tetragonal Pd3Ti4V in P4/mmm by ML-r2SCAN meta-GGA => estimated band gap 0.00 eV
amorphous silicon aluminum scandium oxynitride (Al/(Si+Al+Sc) = 0.06, Sc/(Si+Al+Sc) = 0.03, N/(N+O) = 0.09) by ML-r2SCAN meta-GGA (remark: a learned potential made the glass) => estimated electronic band gap taking tail states into account 4.06 eV
orthorhombic CsInSb4(012) slab in Pnma by ML-r2SCAN+rVV10 => specific surface energy 0.51 J/m²
orthorhombic P4SY5 in Immm by ML-r2SCAN meta-GGA => plasma frequency ω_p 3.51 eV
junction between InAs0.1875P0.8125 and In0.3125Ga0.6875P, strained to GaSb (001) by ML-HSE06 + spin-orbit coupling (remark: this method failed a lab check) => valence band offset E_v(InAs0.1875P0.8125) − E_v(In0.3125Ga0.6875P) -0.23 eV
monoclinic O11S2Sb2 in C2 by ML-r2SCAN+rVV10 => K_0 58 GPa
a-S0.81Sn0.11Se0.08 by ML-r2SCAN meta-GGA (remark: a learned potential made the glass) => static dielectric constant 6.68
triclinic O29Rb16W7 in P1, Rb vacancy diffusion, ion charge: 3, path: the easiest by ML-r2SCAN on a learned potential's paths => migration energy ΔE_m 0.58 eV
gallium nitride/a-Be2Lu2O5 interface by ML-r2SCAN with hybrid band edges (remark: a learned potential made the glass; this method failed a lab check) => electron tunneling barrier 1.94 eV
monoclinic yttrium orthosilicate (20-1) covered by tetragonal tin monoxide (001), fit 2 by ML-r2SCAN+rVV10 with HSE06 band edges => valence band offset E_v(SnO) − E_v(Y2SiO5) 3.49 eV
MgZr4Be2N7 in C2/m by ML-r2SCAN+rVV10 => K_0 224 GPa
junction between Zn0.1875Cd0.8125Se and In0.625Ga0.375As, strained to GaSb (001) by ML-HSE06 + spin-orbit coupling (remark: this method failed a lab check) => conduction band offset E_c(In0.625Ga0.375As) − E_c(Zn0.1875Cd0.8125Se) -0.34 eV
Zr2Ni2Bi in P4/mbm by ML-r2SCAN meta-GGA => plasma frequency ω_p 3.28 eV
orthorhombic Ir3Sb4Sr2(001) slab in Fmmm by ML-r2SCAN meta-GGA => specific surface energy 0.54 J/m²
Si0.09375Ge0.90625/Si0.75Ge0.25 on Si(001) by ML-HSE06 + spin-orbit coupling (remark: this method failed a lab check) => valence band offset E_v(Si0.09375Ge0.90625) − E_v(Si0.75Ge0.25) 0.69 eV
CsZnSe3 in P-1, Sb on Se's site by ML-HSE06 hybrid DFT (remark: further charges may be stable) => acceptor ionization energy (1-/0) 1.32 eV